Crystal, Space group, System, Method, Remark, Result
ScPaS4, R-3m, "(01-18) surface, from the bulk band edges", ML-HSE06 hybrid DFT, -, ionization energy 6.56 eV
ML MoSe2 on a NbC(100) electrode, -, -, ML-r²SCAN+rVV10 with HSE06 band edges, this method failed a lab check, electron barrier height 0.30 eV
Sn, "I4_1/amd, no. 141", Cu as a dilute alloying solute, ML-r2SCAN meta-GGA, -, enthalpy of solution from the pure element 0.75 eV
ordered Mg0.5Zn0.5Te, "I-42d, no. 122", "(110) surface, from the bulk band edges", ML-r²SCAN+rVV10, -, ionization energy 5.76 eV
amorphous Sr45S32La23 oxide, -, -, an ML model of a learned potential, -, density ρ 4.50 g/cc
Ba6Ag2Zn, "P-62c, no. 190", (11-24) surface, an ML model of the study of adsorption in HSE06 (starting from r²SCAN's structures), -, Cl adsorption energy (HSE06) -3.05 eV
Sr5NiPd3Zn, "Cmc2_1, no. 36", -, ML-r2SCAN meta-GGA, -, shear modulus G 16.5 GPa
Mg7Tc10Ir4, "P6_3/mcm, no. 193", (10-10) surface, ML-r2SCAN meta-GGA, -, electron work function 3.96 eV
amorphous SiO2/HfO2 stack with an oxide layer whose cations are 75% lanthanum and 25% niobium, -, -, ML-r2SCAN meta-GGA, a learned potential made the glass; this method failed a lab check; the HfO2 is largely crystalline, ΔV_th -0.504 V
In2HfS5, "Cmcm, no. 63", -, ML-r2SCAN meta-GGA, -, E_f -1.09 eV/atom
Rb2Zn, "P6_3/mmc, no. 194", (11-20) surface, ML-r²SCAN+rVV10, -, electron work function 2.20 eV
LaBi2PtO6, "R-3m, no. 166", -, ML-r²SCAN+rVV10, -, average linear thermal expansion coefficient at 300 K 8.3 ppm/°C